Estimates, from a fitted model

# ML-estimated band gap [eV]; ML-estimated incompressibility [GPa]; ML-estimated volume per atom [Å³]
RbHgSbO3: 2.8 32.6 20.0
Rb0.2Cs1.8VAgS4 (Fddd, No. 70): 1.8 18.1 30.7
Ag2PSe4: 1.8 27.0 24.1
Tl0.7Rb0.3Br: 3.2 15.4 35.5
CeV2BO8: 2.3 98 13.02
Na4Sr2Zn6Ge5S20: 3.0 35.8 22.6
InCuSe2.3: 1.0 55 24.3
SmAsSe: 0.9 82 23.1
NaLi0.98Ag0.02ZnS2: 3.3 43.8 18.47
Ag0.35Bi0.55Sn0.02I1.98: 1.6 16.1 39.3
Ca2MnRe2Sb4O14: 1.2 69 14.33
Tm2Al4CuO10: 3.1 184 10.03
Tl2Hg3O4: 2.0 35.8 18.70
TbMoO4F: 3.6 84 14.67
Tl5CuF7: 2.6 30.1 19.20
Nd2PCoO6: 2.6 149 11.78